BeBiHSr [P6_3mc] | ML-r²SCAN | effective mass of a hole (m*h) 0.4 m0
Na3YP2 [I-4m2] | ML-r²SCAN | effective mass of a hole (m*h) 1.1 m0
BiNa5S4 [Immm] | ML-r²SCAN | effective mass of a hole (m*h) 0.9 m0
CoNaO6Ru [P312] | ML-r2SCAN+U | effective mass of a hole (m*h) 5 m0
Cl8Li4MoO7Rb2W2 [P-1] | ML-r2SCAN+U+rVV10 | effective mass of a hole (m*h) 13 m0
Br2NpSe2 [C2/m] | ML-r2SCAN+rVV10 | effective mass of a hole (m*h) 6 m0
AgGeLa3S7 [P6_3] | ML-r²SCAN | effective mass of a hole (m*h) 1.6 m0
(Si12H14N2)I2 [P-1] | ML-r2SCAN+rVV10 | effective mass of a hole (m*h) 1.9 m0
PbRb4S12U3 [Im-3m] | ML-r2SCAN+rVV10 | effective mass of a hole (m*h) 0.7 m0
Ho2O6W [C2/c] | ML-r²SCAN | effective mass of a hole (m*h) 2.4 m0
InO4PtRb [Imma] | ML-r²SCAN | effective mass of a hole (m*h) 2.3 m0
CaAu2(SO4)4 [C2/c] | ML-r²SCAN | effective mass of a hole (m*h) 9 m0
ordered Cs1.8Na1.2Ag3As2 [R-3m] | ML-r2SCAN+rVV10 | effective mass of a hole (m*h) 1.2 m0
C10H8BiN3O2 [P2/c] | ML-r2SCAN+rVV10 | effective mass of a hole (m*h) 3 m0
LiNi3O8P2 [P-1] | ML-r2SCAN+U | effective mass of a hole (m*h) 9 m0
ordered Li2Se0.5S0.5 [Ama2] | ML-r²SCAN | effective mass of a hole (m*h) 1.1 m0
colquiriite-type CaCrF6Li | ML-r2SCAN+U | effective mass of a hole (m*h) 36 m0
C10H13ClO3 [P-1] | ML-r2SCAN+rVV10 | effective mass of a hole (m*h) 10 m0
Ga2N4SiZn [C2] | ML-r²SCAN | effective mass of a hole (m*h) 1.2 m0
GeHf2N4 [P2_1/m] | ML-r²SCAN | effective mass of a hole (m*h) 0.8 m0
KNpO6Pb2 [R3] | ML-r²SCAN | effective mass of a hole (m*h) 2.2 m0
C12H12GdNaO12 [C222_1] | ML-r2SCAN+rVV10 | effective mass of a hole (m*h) 3.2 m0
La2MgPdO6 [P21/c] | ML-r²SCAN | effective mass of a hole (m*h) 3.2 m0
Zn3CrF8 [P-31m] | ML-r²SCAN | effective mass of a hole (m*h) 13 m0
KNaGa2H8 [R-3m] | ML-r²SCAN | effective mass of a hole (m*h) 2.0 m0
Al11MnO19Y [P6_3mc] | ML-r2SCAN+U | effective mass of a hole (m*h) 13 m0
ordered HfSe1.5Te0.5 [Pmn2_1] | ML-r2SCAN+rVV10 | effective mass of a hole (m*h) 0.4 m0
TaNb7Ni4O24 [P21/m] | ML-r2SCAN+U | effective mass of a hole (m*h) 8 m0
F4H3Li [R-3c] | ML-r²SCAN | effective mass of a hole (m*h) 8 m0
SrY2O4 [Pbcn] | ML-r²SCAN | effective mass of a hole (m*h) 4 m0
Na2ThTe3 [C2/m] | ML-r2SCAN+rVV10 | effective mass of a hole (m*h) 1.3 m0
O4Pd3Tl [Fm-3m] | ML-r²SCAN | effective mass of a hole (m*h) 1.7 m0